Surrogate-model predictions

At the ML-estimated HSE06 hybrid DFT level, C on O's site next to Sn on Zr's site in monoclinic ZrO2 (P21/c) shows an association energy (C<sub>O</sub><sup>2+</sup> + Sn<sub>Zr</sub><sup>0</sup> → (C<sub>O</sub>–Sn<sub>Zr</sub>)<sup>2+</sup>, positive means attraction) of 1.45 eV. At the estimated HSE06 hybrid DFT level, the Mg-Ga pair (Mg<sub>B</sub>–Ga<sub>B</sub>) in cubic BN (remark: shallow levels aren't counted) shows a (0/-) defect level above the top of the valence band of 1.04 eV. At the ML-r2SCAN meta-GGA level, vacancy-mediated Br diffusion on the Ni sublattice in fluorite-type NiSi<sub>2</sub> shows a migration barrier of 2.8 eV. At the ML-estimated HSE06 hybrid DFT level, W diffusing interstitially in zincblende ZnS (charge state +4) shows a migration barrier of 1.55 eV. At the estimated HSE06 hybrid DFT level, the C-Sn pair (C<sub>i</sub>–Sn<sub>Ga</sub>) in α-GaN shows an association energy (Sn<sub>Ga</sub><sup>+</sup> + C<sub>i</sub><sup>2+</sup> → (Sn<sub>Ga</sub>–C<sub>i</sub>)<sup>3+</sup>, positive means attraction) of -1.15 eV. According to estimated HSE06 hybrid DFT, the Sb-Al pair (Sb<sub>La</sub>–Al<sub>O</sub>) in rhombohedral perovskite LaAlO<sub>3</sub> has an association energy (Al<sub>O</sub><sup>3+</sup> + Sb<sub>La</sub><sup>2+</sup> → (Al<sub>O</sub>–Sb<sub>La</sub>)<sup>5+</sup>, positive means attraction) of 0.66 eV. According to ML-estimated r2SCAN meta-GGA, vacancy-mediated Co diffusion on the C sublattice in 3C-SiC (charge state 0) has a migration barrier of 4.55 eV. At the ML-HSE06 hybrid DFT level, Ba on Cd's site next to Mg on Cd's site in zinc-blende CdTe (F-43m) shows an association energy (Ba<sub>Cd</sub><sup>0</sup> + Mg<sub>Cd</sub><sup>0</sup> → (Ba<sub>Cd</sub>–Mg<sub>Cd</sub>)<sup>0</sup>, positive means attraction) of 0.09 eV. According to estimated HSE06 hybrid DFT, the La-Ba pair (La<sub>Hf</sub>–Ba<sub>Hf</sub>) in ferroelectric orthorhombic HfO<sub>2</sub> has an association energy (Ba<sub>Hf</sub><sup>0</sup> + La<sub>Hf</sub><sup>-</sup> → (Ba<sub>Hf</sub>–La<sub>Hf</sub>)<sup>-</sup>, positive means attraction) of 0.29 eV. According to ML-estimated HSE06 hybrid DFT, the Sc-Nb pair (Sc<sub>Ga</sub>–Nb<sub>Ga</sub>) in ZB GaAs (remark: shallow levels aren't counted) has a (2+/+) defect level above the top of the valence band of 0.4 eV. According to surrogate HSE06 hybrid DFT, the Fe-C pair (Fe<sub>Al</sub>–C<sub>O</sub>) in α-Al<sub>2</sub>O<sub>3</sub> has an association energy (neutral pair from neutral constituents, positive means attraction) of 1.19 eV. At the ML-HSE06 hybrid DFT level, the Na-H pair (Na<sub>i</sub>–H<sub>i</sub>) in Si-I shows an association energy (neutral pair from neutral constituents, positive means attraction) of 1.5 eV. According to estimated r2SCAN meta-GGA, O diffusing interstitially in zincblende GaP (charge state -2) has a migration barrier of 1.73 eV. At the ML-predicted HSE06 hybrid DFT level, the Nb-Na pair (Nb<sub>Ti</sub>–Na<sub>Ti</sub>) in anatase (TiO<sub>2</sub>) shows an association energy (Na<sub>Ti</sub><sup>3-</sup> + Nb<sub>Ti</sub><sup>+</sup> → (Na<sub>Ti</sub>–Nb<sub>Ti</sub>)<sup>2-</sup>, positive means attraction) of 0.31 eV. At the ML-HSE06 hybrid DFT level, the Ni-Sn pair (Ni<sub>i</sub>–Sn<sub>Ge</sub>) in diamond-cubic Ge (Fd-3m, cubic) shows an association energy (Fermi level in the middle of the gap, positive means attraction) of -0.03 eV. At the ML-HSE06 hybrid DFT level, the Li-Fe pair (Li<sub>i</sub>–Fe<sub>Al</sub>) in wurtzite AlN shows an association energy (Fe<sub>Al</sub><sup>0</sup> + Li<sub>i</sub><sup>+</sup> → (Fe<sub>Al</sub>–Li<sub>i</sub>)<sup>+</sup>, positive means attraction) of 0.14 eV. At the ML-HSE06 hybrid DFT level, Ge on Zn's site next to N on Te's site in ZnTe (F-43m) (remark: shallow levels aren't counted) shows a (+/-) defect level above the top of the valence band of 1.11 eV. According to ML-estimated HSE06 hybrid DFT, Re on Ga's site next to Sr on Ga's site in beta-Ga2O3 (C2/m) (remark: shallow levels aren't counted) has a (0/-) defect level above the top of the valence band of 3.97 eV. According to ML-HSE06 hybrid DFT, vacancy-mediated Te diffusion on the O sublattice in rocksalt MgO (charge state 0) has a migration barrier of 4.81 eV. According to ML-estimated r2SCAN meta-GGA, Y diffusing interstitially in hexagonal La<sub>2</sub>O<sub>3</sub> (charge state +3) has a migration barrier of 1.61 eV. At the ML-estimated HSE06 hybrid DFT level, the Ge-F pair (Ge<sub>Sr</sub>–F<sub>O</sub>) in tetragonal SrTiO<sub>3</sub> (remark: shallow levels aren't counted) shows a (3+/+) defect level above the top of the valence band of 2.26 eV. At the ML-estimated HSE06 hybrid DFT level, Ti on Mo's site next to Y on Mo's site in 2H-MoS2 (P63/mmc) shows an association energy (Ti<sub>Mo</sub><sup>2-</sup> + Y<sub>Mo</sub><sup>-</sup> → (Ti<sub>Mo</sub>–Y<sub>Mo</sub>)<sup>3-</sup>, positive means attraction) of -0.64 eV. According to surrogate r2SCAN meta-GGA, Au diffusing interstitially in rhombohedral LiTaO<sub>3</sub> (charge state +3) has a migration barrier of 2.15 eV. At the ML-estimated r2SCAN meta-GGA level, Au diffusing interstitially in β-Si<sub>3</sub>N<sub>4</sub> (charge state 0) shows a migration barrier of 0.24 eV.